Values estimated by a neural network for real and hypothetical materials

When I-42m Cu2HgGeS4(001) on R-3c Ga2O3(01-12) is calculated with ML-r2SCAN+rVV10 with HSE06 band edges, the VBO (film − the substrate) is 2.38 eV. When I41/amd BaCu2O2(100) on P3121 Se(10-10) is calculated with ML-r2SCAN+rVV10 with HSE06 band edges, the VBO (film − the substrate) is 0.08 eV. When Ga2O3(01-12) (R-3c) covered by SnO2(110) (P4_2/mnm), coincidence cell 2 is calculated with ML-r2SCAN+rVV10 with HSE06 band edges, the VBO (film − the substrate) is 0.12 eV. When SnSb2Te4(0001) (R-3m) covered by Te2O5(100) (P2_1) is calculated with ML-r2SCAN+rVV10 with HSE06 band edges, the VBO (film − the substrate) is -2.91 eV. When GeO2(100) (P4_2/mnm) covered by Bi4O7(010) (P-1) is calculated with ML-r2SCAN+rVV10 with HSE06 band edges, the VBO (film − the substrate) is 3.20 eV. We ran ML-r2SCAN+rVV10 with HSE06 band edges on SrTiO3(110) (Pm-3m) covered by Sc4C3(110) (I-43d) and found that its VBO (film − the substrate) is 3.42 eV. When SnS2(0001) (P-3m1) covered by Y2MoO6(010) (C2/c) is calculated with ML-r2SCAN+rVV10 with HSE06 band edges, the VBO (film − the substrate) is -0.41 eV. We ran ML-r2SCAN+rVV10 with HSE06 band edges on HfPdSn(100) (F-43m) covered by CaTiO3(001) (Pnma) and found that its VBO (film − the substrate) is -3.59 eV. When TiS2(0001) (P-3m1) covered by Bi2O2Te(101) (I4/mmm) is calculated with ML-r2SCAN+rVV10 with HSE06 band edges, the VBO (film − the substrate) is 0.20 eV. When BaGeO3(001) (P2_12_12_1) covered by Ga2Se3(010) (Cc) is calculated with ML-r2SCAN+rVV10 with HSE06 band edges, the VBO (film − the substrate) is 2.60 eV. We ran ML-r2SCAN+rVV10 with HSE06 band edges on As2Te3(100) (C2/m) covered by Cs2S3(010) (Cmc2_1) and found that its VBO (film − the substrate) is 0.05 eV. We ran ML-r2SCAN+rVV10 with HSE06 band edges on Ga2O3(01-12) (R-3c) covered by CaAl4O7(100) (C2/c), coincidence cell 2 and found that its VBO (film − the substrate) is 0.23 eV.